V3B2 on top of c-BN(110)
functional: ML-DFT-r2SCAN
interfacial energy: 4.2 J m-2

Sc5Rh4Ag (P4/mmm)
functional: ML-DFT-r2SCAN
formation enthalpy: -0.9 eV/atom

francium copper zinc fluoride Fr2CuZnF6 (I4/mmm)
functional: ML-r²SCAN+U
estimated band gap Eg: 2.3 eV

Ga2Ti2O7 (I-4c2)
functional: ML-DFT-r2SCAN
ε(0): 34

Y-Co-In compound Y5Co2In4 (Pbam)
functional: ML-DFT-r2SCAN
electron-phonon resistivity at 300 K: 65 micro-ohm cm

KAu4CuAs3 (P-43m), (210) surface
functional: ML-DFT-r2SCAN
surface formation energy: 0.4 J m-2

radium strontium oxide RaSr4O5 (C2/m)
functional: ML-DFT-r2SCAN
high-frequency relative permittivity: 3.6

cubic Rb2TeCl6(111)/hexagonal BaAgSb(0001) interface
functional: ML-r²SCAN+rVV10 with HSE06 band edges
band offset VBM(Rb2TeCl6) − VBM(BaAgSb): -2.9 eV

SiTeI2 (Pna21)
functional: ML-DFT-r2SCAN
high-frequency dielectric constant ε∞ (r2SCAN): 4.5

Bi3Y/a-HfO2, interfacial oxygen 2 nm⁻²
functional: ML-DFT-r2SCAN
remark: a learned potential made the glass
rigid work of separation: 2.5 J m-2

mercury zinc telluride HgZn7Te8 (P-42m)
functional: ML-DFT-HSE06
estimated band gap Eg: 1.8 eV

junction between β-Al0.75In0.25GaO3 and β-Al1.25In0.5Ga0.25O3, pseudomorphic on β-AlGaO3(010)
functional: an ML model of a dielectric-dependent hybrid+SOC
remark: this method failed a lab check
band offset CBM(β-Al1.25In0.5Ga0.25O3) − CBM(β-Al0.75In0.25GaO3): -0.2 eV

orthorhombic FeAl6(100)/trigonal Pr2O2Se(01-11) interface
functional: ML-r²SCAN+rVV10 with HSE06 band edges
remark: this method failed a lab check; 4f levels left out
barrier height ΦBn: 0.7 eV

CdAl4As4Se (R3m), Fe on Al's site, in the growth that favours it most
functional: ML-r²SCAN with HSE06 band edges
remark: further charges may be stable
formation energy for EF in the middle of the band gap: 1.0 eV

ruthenium tungsten sulfide RuW7S16 (Amm2), neutral missing S atom, S-rich chemical potentials
functional: ML-DFT-r2SCAN
E_f: 2.7 eV

cubic SrF2(110) covered by orthorhombic NaAlF4(010)
functional: ML-r²SCAN+rVV10
remark: this method failed a lab check
separation work: 0.5 J m-2